## Sr5Ir4Zn (P4/mmm)
ML-r2SCAN results
T_lum (film thickness 10 nm): 41 %

## SrSnPt5 (I-4m2)
ML-r2SCAN results
T_lum (film thickness 10 nm): 19 %